# Predictions of a model fitted to DFT (not simulated directly)

We ran ML-r²SCAN on the (001) face of Y$_5$TiP$_6$ (space group C2/m) and found that its work function Φ is 3.03 eV.

When the (0001) face of HgSi$_2$ (space group P-3m1) is calculated with ML-r²SCAN, the work function Φ is 4.50 eV.

We ran ML-r²SCAN on the (210) face of Pd$_2$AuIn (space group Fm-3m) and found that its work function Φ is 4.57 eV.

We ran ML-r²SCAN+rVV10 on the (10-12) face of EuCaAg$_2$Sb$_2$ (space group P-3m1) and found that its work function Φ is 3.59 eV.

When the (110) surface of GaSi2 (space group Cmmm) is calculated with ML-r²SCAN, the work function Φ is 4.53 eV.

We ran ML-r²SCAN on the (105) surface of SrPt2Sm2 (space group I4/mmm) and found that its work function Φ is 2.75 eV.

When the (11-20) face of W$_3$Rh$_3$ZnP$_4$ (space group P-6m2) is calculated with ML-r²SCAN, the work function Φ is 4.66 eV.

When the (01-15) face of Hf$_2$MnFe$_3$ (space group R-3m) is calculated with ML-r²SCAN, the work function Φ is 3.91 eV.